Machine-learning estimates, not calculations

ML-estimated HSE06 gives a complex of a Si atom occupying a Hf lattice site and the Li interstitial in ferroelectric orthorhombic hafnia an association energy for neutral defects (positive means attraction) of 1.55 eV.